| formula | space group | functional | remark | result |
|---|---|---|---|---|
| WFeNaK3O8 | P3m1 | ML-r²SCAN+U and HSE06 | - | static dielectric constant 8.0 |
| amorphous (Zr0.84Si0.16)O2 | - | ML-r²SCAN+rVV10 | a learned potential made the glass | density 5.02 g/cm³ |
| P63/m Ba4Ta2O9(0001) contacted by Pmmn Ag3Sn(001) | - | ML-r²SCAN+rVV10 with HSE06 band edges | this method failed a lab check | electron barrier 3.32 eV |
| TiAlSe3 | P212121 | ML-r²SCAN+U+rVV10 | - | bulk modulus 47.1 GPa |